Surrogate-model predictions

surrogate HSE06 predicts that the Fe_Hf-Nb_Hf complex in monoclinic HfO2 (P21/c) has a binding energy in the neutral charge state of 2.94 eV. ML-estimated HSE06 predicts that a nearest-neighbor pair of In on the Zr site and Ge at a Zr site in monoclinic ZrO2 (P21/c) (remark: shallow levels aren't counted) has a -1/-3 level, VBM-referenced of 3.89 eV. surrogate HSE06 gives a nearest-neighbor pair of a vacant O site and P in place of one O atom in α-Al2O3 (remark: shallow levels aren't counted) a transition level above valence band (-2/-3) of 7.99 eV. ML-HSE06 predicts that the Cl-on-Si substitution with Be on the Si sublattice as its nearest neighbour in 4H-SiC has a binding energy (positive if they attract) (Be_Si(-2) + Cl_Si(+1) → Be_Si–Cl_Si(-1)) of 1.51 eV.